Estimated by a model fitted to DFT

Task: estimate the ML-estimated HSE06 result for an arsenic substitutional on oxygen paired with a niobium substitutional on silicon in α-quartz silica.
Answer: binding energy (positive if bound) for As(O)′ + Nb(Si)′ ⇌ (As(O)-Nb(Si))′′ 0.33 eV

Q: What does ML-HSE06 give for a hafnium substitutional on aluminum paired with an interstitial nitrogen atom in θ-alumina (C2/m, no. 12)?
A: The binding energy (positive if bound) for Hf(Al)′ + N(i)′ ⇌ (Hf(Al)-N(i))′′ is 0.46 eV.